These calculated values have been blurred a little, so none is exact

Q: What does approximate DFT-HSE06 give for a Mg dopant on an Al site next to a F dopant on an O site in alpha-Al<sub>2</sub>O<sub>3</sub>?
A: The E<sub>bind</sub> (> 0 is attractive) for E<sub>F</sub> at the CBM is -0.74 eV.

Task: estimate the approximate DFT-HSE06 result for Al on Si's site next to interstitial Na in diamond cubic Si (Fd-3m).
Answer: E<sub>bind</sub> (> 0 is attractive) for (Al<sub>Si</sub>-Na<sub>i</sub>)<sup>×</sup> formed from Al<sub>Si</sub>′ + Na<sub>i</sub><sup>•</sup> 0.36 eV

Q: What does approximate DFT-HSE06 give for a Ti dopant on a Hf site next to a N dopant on an O site in baddeleyite-type HfO<sub>2</sub>?
A: The E<sub>bind</sub> (> 0 is attractive) for (N<sub>O</sub>-Ti<sub>Hf</sub>)′′′ formed from N<sub>O</sub>′ + Ti<sub>Hf</sub>′′ is -0.8 eV.

Task: estimate the approximate DFT-HSE06 result for an Al substitutional next to an Al substitutional in cubic diamond (C).
Answer: E<sub>bind</sub> (> 0 is attractive) for (Al<sub>C</sub>-Al<sub>C</sub>)<sup>×</sup> formed from Al<sub>C</sub><sup>×</sup> + Al<sub>C</sub><sup>×</sup> 2.75 eV

Q: What does approximate DFT-HSE06 give for C on Ge's site next to N on Ge's site in diamond-cubic Ge (Fd-3m)?
A: The E<sub>bind</sub> (> 0 is attractive) for E<sub>F</sub> at the CBM is 0.94 eV.

Q: What does approximate DFT-HSE06 give for Be on Ga's site next to Sc on Ga's site in wurtzite GaN (P63mc)?
A: The E<sub>bind</sub> (> 0 is attractive) for E<sub>F</sub> at the CBM is 0.27 eV.

Q: What does approximate DFT-HSE06 give for a H interstitial defect next to a Sb dopant on a Si site in zinc-blende GeSi (F-43m) (alloy in an ordered configuration) (remark: Sb_Si–H_i(0) can rearrange into a lower defect; Sb_Si–H_i can rearrange into a lower defect)?
A: The E<sub>bind</sub> (> 0 is attractive) for E<sub>F</sub> at the CBM is 0.47 eV.

Q: What does approximate DFT-HSE06 give for Al on Ga's site next to N on O's site in InGaZnO4 (P2/m) (an ordered alloy)?
A: The E<sub>bind</sub> (> 0 is attractive) for neutral pair from neutral constituents is -0.67 eV.

Task: estimate the approximate DFT-HSE06 result for an O vacancy next to a Ge dopant on a La site in A-La<sub>2</sub>O<sub>3</sub>.
Answer: E<sub>bind</sub> (> 0 is attractive) for Fermi level at the host's own trapped hole's level 0.45 eV

Task: estimate the approximate DFT-HSE06 result for an Y dopant on a Hf site next to an Al dopant on a Hf site in HfO<sub>4</sub>Zr (Pc) (alloy in an ordered configuration) (remark: the host may rearrange around Al_Hf–Y_Hf(0)).
Answer: E<sub>bind</sub> (> 0 is attractive) for neutral pair from neutral constituents 1.45 eV

Task: estimate the approximate DFT-HSE06 result for a B vacancy next to a Be dopant on a B site in zinc-blende BN (remark: Be_B–v_B can rearrange into a lower defect).
Answer: E<sub>bind</sub> (> 0 is attractive) for neutral pair from neutral constituents 0.88 eV

Task: estimate the approximate DFT-HSE06 result for C on O's site next to La on Zr's site in monoclinic ZrO2 (P21/c) (remark: the host may rearrange around C_O–La_Zr(+5); C_O–La_Zr(+5) may not be converged; C_O(+6) may not be converged).
Answer: E<sub>bind</sub> (> 0 is attractive) for (C<sub>O</sub>-La<sub>Zr</sub>)<sup>•••••</sup> formed from C<sub>O</sub><sup>••••••</sup> + La<sub>Zr</sub>′ 1.64 eV

Q: What does approximate DFT-HSE06 give for an Al vacancy next to a Ca dopant on a La site in rhombohedral perovskite AlLaO<sub>3</sub> (remark: the host may rearrange around Ca_La–v_Al(+1); a lower state of Ca_La–v_Al(+1) may be missing; the host may rearrange around v_Al(+2); a lower state of v_Al(+2) may be missing)?
A: The E<sub>bind</sub> (> 0 is attractive) for (Ca<sub>La</sub>-V<sub>Al</sub>)<sup>•</sup> formed from Ca<sub>La</sub>′ + V<sub>Al</sub><sup>••</sup> is 1.56 eV.

Q: What does approximate DFT-HSE06 give for a vacancy of C next to a vacancy of Si in 3C-SiC (F-43m) (remark: v_Si can rearrange into a lower defect)?
A: The E<sub>bind</sub> (> 0 is attractive) for E<sub>F</sub> at the CBM is 3.5 eV.

Q: What does approximate DFT-HSE06 give for a H interstitial defect next to a N dopant on a P site in InP?
A: The E<sub>bind</sub> (> 0 is attractive) for (N<sub>P</sub>-H<sub>i</sub>)<sup>•</sup> formed from N<sub>P</sub><sup>×</sup> + H<sub>i</sub><sup>•</sup> is 1.12 eV.

Q: What does approximate DFT-HSE06 give for a P vacancy next to an O dopant on a P site in GaP (remark: O_P–v_P(-2) can rearrange into a lower defect; O_P–v_P can rearrange into a lower defect; v_P(-3) can rearrange into a lower defect; v_P can rearrange into a lower defect; a lower state of v_P(-3) may be missing)?
A: The E<sub>bind</sub> (> 0 is attractive) for E<sub>F</sub> at the CBM is 0.33 eV.

Task: estimate the approximate DFT-HSE06 result for a Zr dopant on a Ga site next to a Zr dopant on a Ga site in β-Ga<sub>2</sub>O<sub>3</sub> (C2/m).
Answer: E<sub>bind</sub> (> 0 is attractive) for neutral pair from neutral constituents -0.04 eV

Task: estimate the approximate DFT-HSE06 result for O on N's site next to S on N's site in wurtzite AlN (P63mc).
Answer: E<sub>bind</sub> (> 0 is attractive) for (O<sub>N</sub>-S<sub>N</sub>)<sup>••</sup> formed from O<sub>N</sub><sup>•</sup> + S<sub>N</sub><sup>•</sup> -0.26 eV

Task: estimate the approximate DFT-HSE06 result for a Sr vacancy next to a Sc dopant on a Ti site in tetragonal O<sub>3</sub>SrTi (I4/mcm) (remark: sensitive to the host's soft mode; the perfect host can distort, which the reference lacks).
Answer: E<sub>bind</sub> (> 0 is attractive) for E<sub>F</sub> at midgap 0.11 eV

Task: estimate the approximate DFT-HSE06 result for F on O's site next to a vacancy of O in wurtzite BeO (P63mc).
Answer: E<sub>bind</sub> (> 0 is attractive) for (F<sub>O</sub>-V<sub>O</sub>)′ formed from F<sub>O</sub>′ + V<sub>O</sub><sup>×</sup> 0.99 eV

Task: estimate the approximate DFT-HSE06 result for a Cu interstitial defect next to a Sn dopant on a Si site in α-quartz O<sub>2</sub>Si.
Answer: E<sub>bind</sub> (> 0 is attractive) for neutral pair from neutral constituents 2.17 eV

Task: estimate the approximate DFT-HSE06 result for a N dopant on an O site next to an Al dopant on an Y site in cubic O<sub>3</sub>Y<sub>2</sub>.
Answer: E<sub>bind</sub> (> 0 is attractive) for (Al<sub>Y</sub>-N<sub>O</sub>)<sup>×</sup> formed from Al<sub>Y</sub><sup>×</sup> + N<sub>O</sub><sup>×</sup> 0.32 eV

Q: What does approximate DFT-HSE06 give for a Cl dopant on a Te site next to an Al dopant on a Zn site in TeZn (remark: the host may rearrange around Al_Zn–Cl_Te(0); Al_Zn–Cl_Te can rearrange into a lower defect)?
A: The E<sub>bind</sub> (> 0 is attractive) for neutral pair from neutral constituents is 2.04 eV.

Task: estimate the approximate DFT-HSE06 result for a Si dopant on a Ga site next to a Si dopant on a Ga site in AsGa.
Answer: E<sub>bind</sub> (> 0 is attractive) for (Si<sub>Ga</sub>-Si<sub>Ga</sub>)<sup>••</sup> formed from Si<sub>Ga</sub><sup>•</sup> + Si<sub>Ga</sub><sup>•</sup> -0.51 eV